Estimates for ideal, clean interfaces

Task: estimate the surrogate r2SCAN+rVV10 result for Os(0001) on Si2N2O(110) (sinoite structure) (remark: this method failed its lab check).
Answer: work of separation 2.2 J/m²

Q: What does surrogate r2SCAN+rVV10 give for trigonal GeO2(10-11) covered by cubic Mo3Si(110) (remark: this method failed a lab check: work of separation)?
A: The work of separation is 3.1 J/m².

Task: estimate the surrogate r2SCAN+rVV10 result for P63/mmc Ti2AlN(0001) on F-43m ZnS(111)A (remark: this method failed a lab check: work of separation).
Answer: work of separation 2.5 J/m²

Task: estimate the surrogate r2SCAN+rVV10 result for orthorhombic SrZrO3(010) covered by antiperovskite Ti3AlN(100) (remark: this method failed a lab check: work of separation).
Answer: work of separation 2.9 J/m²

Q: What does surrogate r2SCAN+rVV10 give for orthorhombic AlGaN2(100) [wurtzite (11-20)] covered by cubic ScSb(100) (remark: this method failed a lab check: work of separation)?
A: The work of separation is 0.9 J/m².

Q: What does surrogate r2SCAN+rVV10 give for orthorhombic Li2PdO2(001) covered by hexagonal Mg(0001) (remark: this method failed a lab check: work of separation)?
A: The work of separation is 0.9 J/m².

Task: estimate the surrogate r2SCAN+rVV10 result for chalcopyrite-type CuPN2(100) covered by perovskite CaSnO3(001).
Answer: work of separation 1.7 J/m²

Task: estimate the surrogate r2SCAN+rVV10 result for Pbcn FeAl3Si2(100) on Pnma PtGe(001).
Answer: work of separation 2.3 J/m²

Task: estimate the surrogate r2SCAN+rVV10 result for Ti(0001) bonded to anatase-type TiO2(101) (remark: this method failed a lab check: a work of adhesion's change between two substrates).
Answer: work of separation 3.3 J/m²

Q: What does surrogate r2SCAN+rVV10 give for I4/mmm WSi2(001) on P63/mmc CuS(0001)?
A: The work of separation is 2.2 J/m².

Task: estimate the surrogate r2SCAN+rVV10 result for P42/mnm IrO2(110) on Cmcm ScGe(111).
Answer: work of separation 3.7 J/m²

Task: estimate the surrogate r2SCAN+rVV10 result for Ca(111) bonded to NaF(001) (remark: this method failed a lab check: a work of adhesion's change between two substrates).
Answer: work of separation 0.4 J/m²

Task: estimate the surrogate r2SCAN+rVV10 result for monoclinic Bi2In4S9(100) covered by cubic Li2S(110).
Answer: work of separation 0.5 J/m²

Task: estimate the surrogate r2SCAN+rVV10 result for P63/mmc Mo2GaC(0001) on P63/m Si3N4(10-10) (remark: this method failed a lab check: work of separation).
Answer: work of separation 3.8 J/m²

Q: What does surrogate r2SCAN+rVV10 give for Fm-3m Ca(111) on Pm-3m LaB6(111)?
A: The work of separation is 1.6 J/m².

Q: What does surrogate r2SCAN+rVV10 give for C15 MgCu2(111) covered by trigonal Ti6O(0001)?
A: The work of separation is 4.3 J/m².